Estimated by a model fitted to DFT

polar orthorhombic hafnia [#29], (As_{O} + Sr_{Hf}) complex by surrogate HSE06 hybrid DFT -> pair binding energy for (As_{O}-Sr_{Hf}) (q = +1) from As_{O} (q = +3) + Sr_{Hf} (q = -2) (> 0 is attractive) 1.83 eV